Crystal  Space group  Theory  Universal elastic anisotropy index
strontium tin oxide Sr3SnO  P63/mmc  ML-DFT-r2SCAN  0.76
intermetallic MnOsCoZr  F-43m  ML-DFT-r2SCAN  0.37